{"formula": "β-selenium tetrachloride", "xc": "ML-r2SCAN+SOC", "valence spin splitting coefficient α [eV Å]": 0.0000}
{"formula": "Cd4H15Se12NO9", "sg": "P-1, triclinic", "xc": "ML-r2SCAN+SOC", "valence spin splitting coefficient α [eV Å]": 0.0000}
{"formula": "C4H13Na5O16As2", "sg": "C2/c, monoclinic", "xc": "ML-r2SCAN+SOC", "valence spin splitting coefficient α [eV Å]": 0.0000}
{"formula": "KBaPaS4", "sg": "I4mm, tetragonal", "xc": "ML-r2SCAN+SOC", "valence spin splitting coefficient α [eV Å]": 0.0798}
{"formula": "Cs3Ra2NpS6", "sg": "C2/m, monoclinic", "xc": "ML-r2SCAN+SOC", "valence spin splitting coefficient α [eV Å]": 0.0000}
{"formula": "UHBrCl", "sg": "R3m", "xc": "ML-r2SCAN+SOC", "valence spin splitting coefficient α [eV Å]": 0.4522}
{"formula": "dysprosium tantalate (DyTaO4)", "sg": "C2/c, monoclinic", "xc": "ML-r2SCAN+SOC", "valence spin splitting coefficient α [eV Å]": 0.0000}
{"formula": "CaCd(SO4)2", "sg": "P-3, trigonal", "xc": "ML-r2SCAN+SOC", "valence spin splitting coefficient α [eV Å]": 0.0000}
{"formula": "Ruddlesden-Popper K3Zn2F7", "xc": "ML-r2SCAN+SOC", "valence spin splitting coefficient α [eV Å]": 0.0000}
{"formula": "Sr3InAs3", "sg": "P42/mnm, tetragonal", "xc": "ML-r2SCAN+SOC", "valence spin splitting coefficient α [eV Å]": 0.0000}
{"formula": "Rb3SBr", "sg": "P31, trigonal", "xc": "ML-r2SCAN+SOC", "valence spin splitting coefficient α [eV Å]": 0.0690}
{"formula": "Cs2ThCl4F6", "sg": "P3, trigonal", "xc": "ML-r2SCAN+SOC", "valence spin splitting coefficient α [eV Å]": 0.0683}
{"formula": "K4HBr3", "sg": "Cmmm", "xc": "ML-r2SCAN+SOC", "valence spin splitting coefficient α [eV Å]": 0.0000}
{"formula": "AuSbOS", "sg": "P21", "xc": "ML-r2SCAN+SOC", "valence spin splitting coefficient α [eV Å]": 0.1842}
{"formula": "K4UO5", "sg": "I4/m, tetragonal", "xc": "ML-r2SCAN+SOC", "valence spin splitting coefficient α [eV Å]": 0.0000}
{"formula": "CaTiWO6", "sg": "P-31c, trigonal", "xc": "ML-r2SCAN+SOC", "valence spin splitting coefficient α [eV Å]": 0.0000}
{"formula": "SrMg2ZnSe4", "sg": "Cmcm", "xc": "ML-r2SCAN+SOC", "valence spin splitting coefficient α [eV Å]": 0.0000}
{"formula": "LiGaAg6W6O23", "sg": "Cmmm", "xc": "ML-r2SCAN+SOC", "valence spin splitting coefficient α [eV Å]": 0.0000}
{"formula": "Tl2HgPdCl6", "sg": "C2/m", "xc": "ML-r2SCAN+SOC", "valence spin splitting coefficient α [eV Å]": 0.0000}
{"formula": "C14H15N5O4", "sg": "P-1, triclinic", "xc": "ML-r2SCAN+SOC", "valence spin splitting coefficient α [eV Å]": 0.0000}
{"formula": "FrAg2CuTe2", "sg": "C2/m", "xc": "ML-r2SCAN+SOC", "valence spin splitting coefficient α [eV Å]": 0.0000}
{"formula": "CsNaAgP", "sg": "P21/m, monoclinic", "xc": "ML-r2SCAN+SOC", "valence spin splitting coefficient α [eV Å]": 0.0000}
{"formula": "PbSb2Te4", "sg": "R-3m", "xc": "ML-r2SCAN+SOC", "valence spin splitting coefficient α [eV Å]": 0.0000}
{"formula": "SrMgSbI", "sg": "R-3m, rhombohedral", "xc": "ML-r2SCAN+SOC", "valence spin splitting coefficient α [eV Å]": 0.0000}
{"formula": "P2TeS2", "sg": "C2/m", "xc": "ML-r2SCAN+SOC", "valence spin splitting coefficient α [eV Å]": 0.0000}
{"formula": "CsSc3Zr2N6", "sg": "P21/c, monoclinic", "xc": "ML-r2SCAN+SOC", "valence spin splitting coefficient α [eV Å]": 0.0000}
{"formula": "Mg(NO3)2", "sg": "Pa-3", "xc": "ML-r2SCAN+SOC", "valence spin splitting coefficient α [eV Å]": 0.0000}
{"formula": "CaAl2GeO6", "sg": "R-3", "xc": "ML-r2SCAN+SOC", "valence spin splitting coefficient α [eV Å]": 0.0000}
{"formula": "Cs2UO2(V2O7)", "sg": "Pmmn", "xc": "ML-r2SCAN+SOC", "valence spin splitting coefficient α [eV Å]": 0.0000}
{"formula": "Nd6WO12", "sg": "R-3, rhombohedral", "xc": "ML-r2SCAN+SOC", "valence spin splitting coefficient α [eV Å]": 0.0000}
{"formula": "P4H4HfF4N2BiO", "sg": "Cmce, orthorhombic", "xc": "ML-r2SCAN+SOC", "valence spin splitting coefficient α [eV Å]": 0.0000}
{"formula": "Y4MnTe7", "sg": "Cm", "xc": "ML-r2SCAN+SOC", "valence spin splitting coefficient α [eV Å]": 0.1850}